At ambient conditions the ML-estimated shear modulus of ZnH<sub>2</sub> is 17.1 gigapascals.